Estimated by a model fitted to DFT

Formula	Functional	Remark	Ideal work of separation [J m-2]
Pd(001)/B-type pentoxide-type Nb₂O₅(110) stack	ML-estimated r²SCAN+rVV10	this method failed a lab check: a work of adhesion's change between two substrates	1.17
Pm-3m NdCd(110) on Pm-3m ErMg(100)	ML-estimated r²SCAN+rVV10	-	1.99
P6₃/mmc Zn(0001)/F4̄3m CuBr(110) stack	ML-estimated r²SCAN+rVV10	this method failed a lab check: work of separation	0.6
Pbam Ru5Si3(010) on Fm-3m ZrN(100)	ML-estimated r²SCAN+rVV10	-	2.94
P4/mmm Ba₂Nb₅O₉(001)/F4̄3m AlSb(100) stack	ML-estimated r²SCAN+rVV10	this method failed a lab check: work of separation	1.51
I4̄ ZnIn₂Te₄(100)/Fm3̄m NaI(100) stack	ML-estimated r²SCAN+rVV10	-	0.16
Pm-3m NbIr3(100) on P63/mmc Zn(10-10)	ML-estimated r²SCAN+rVV10	-	4.22
Ia3̄ Ho₂O₃(110)/Pnma ScAlO₃(001) stack	ML-estimated r²SCAN+rVV10	-	2
P-3m1 ZrTe2(0001) on I41md TaP(101)	ML-estimated r²SCAN+rVV10	-	0.59
I4/mcm Hf2Si(101) on C2/m CuAl(11-2)	ML-estimated r²SCAN+rVV10	-	3.53
Fm3̄m TaN(100)/Imma MgB₇(001) stack	ML-estimated r²SCAN+rVV10	this method failed a lab check: work of separation	2.26
Fm3̄m Cu(100)/Cmcm NaAlF₄(010) stack	ML-estimated r²SCAN+rVV10	this method failed a lab check: work of separation	0.27
Cmcm YGe₃(010)/P2₁/m HfSe₃(001) stack	ML-estimated r²SCAN+rVV10	this method failed a lab check: work of separation	2.15
Pnma HfSi(001)/Fm3̄m Yb(110) stack	ML-estimated r²SCAN+rVV10	-	2.08
Ibam Ba₂ZnBi₂(010)/R3̄m BaGeF₆(011̄2) stack	ML-estimated r²SCAN+rVV10	-	0.63
Fm3̄m NaI(100)/Fm3̄m CaF₂(111) stack	ML-estimated r²SCAN+rVV10	-	0.24